* Hf₅AlFe₈N₈ in I4/mmm: ML-r2SCAN ΔHf (incl. SOC) -0.94 eV atom⁻¹